Machine-learning estimates for possibly hypothetical materials:

- AgScS2 [I-42d]: ML-r²SCAN largest longitudinal piezoelectric stress constant 0.19 C/m²